Learned estimates of DFT results for real and hypothetical materials (not calculations)

## C₁₂H₆N₂O₄Sn (Pmn2₁, no. 31)
ML-r2SCAN+rVV10 results
shear modulus G: 8 GPa

## NiCoZr (Imma, no. 74)
ML-r2SCAN meta-GGA results
shear modulus G: 71 GPa

## PbPd₂Gd₂ (P4/mbm, no. 127)
ML-r2SCAN meta-GGA results
shear modulus G: 31 GPa

## Ir₇Sn₃O₂₀ (C2/c, no. 15)
ML-r2SCAN meta-GGA results
shear modulus G: 100 GPa

## Hf₂Ga₂O₇ (Fd3̄m, no. 227)
ML-DFT (PBEsol) results
shear modulus G: 88 GPa

## Ti₃MgO₆ (Ia3̄, no. 206)
ML-r2SCAN meta-GGA results
shear modulus G: 83 GPa

## ordered NpAl₁.₂₅Ga₃.₇₅Ru₆ (R3m, no. 160)
ML-r2SCAN meta-GGA results
shear modulus G: 93 GPa

## Mo₄Cr₂O₉ (R3̄m, no. 166)
ML-r2SCAN+U results
shear modulus G: 81 GPa

## Sn₂GeIr₄Os₉Pt₂ (P4/nmm, no. 129)
ML-r2SCAN meta-GGA results
shear modulus G: 155 GPa

## Al₁₀Mn (Fd3̄m, no. 227)
ML-r2SCAN meta-GGA results
shear modulus G: 51 GPa

## GaZr6N4 (P63/mmc)
ML-r2SCAN meta-GGA results
shear modulus G: 111 GPa

## Co3PN (R-3m)
ML-r2SCAN meta-GGA results
shear modulus G: 84 GPa

## Sn₁₃Cu₁₁V₆P₂ (P4̄3m, no. 215)
ML-r2SCAN meta-GGA results
shear modulus G: 40 GPa

## CuNb₄C₂S (P6̄m2, no. 187)
ML-r2SCAN+rVV10 results
shear modulus G: 103 GPa

## HfTaTe (P3̄m1, no. 164)
ML-r2SCAN+rVV10 results
shear modulus G: 29 GPa

## RhAlBeO₄ (P4₁22, no. 91)
ML-r2SCAN meta-GGA results
shear modulus G: 117 GPa

## IrSn₃Co₃Al₁₃Y₁₂ (Pmm2, no. 25)
ML-r2SCAN meta-GGA results
shear modulus G: 55 GPa

## Bi₇Al₆Cs₃Se₂₁ (Cmc2₁, no. 36)
ML-r2SCAN meta-GGA results
shear modulus G: 13 GPa

## Cr₃CoAs₆Te₂O₂₄ (P1, no. 1)
ML-r2SCAN+U results
shear modulus G: 34 GPa

## Mo₄S₃ (C2/m, no. 12)
ML-r2SCAN meta-GGA results
shear modulus G: 78 GPa

## Ba₁₂BiV₇O₃₂ (Cm, no. 8)
ML-r2SCAN meta-GGA results
shear modulus G: 27 GPa

## ZnIn3PdRh2 (P63mc)
ML-r2SCAN meta-GGA results
shear modulus G: 43 GPa

## Zr3NbP8 (I41/amd)
ML-r2SCAN meta-GGA results
shear modulus G: 86 GPa

## Tl₈GeBr₄O₃ (C2, no. 5)
ML-r2SCAN+U results
shear modulus G: 7 GPa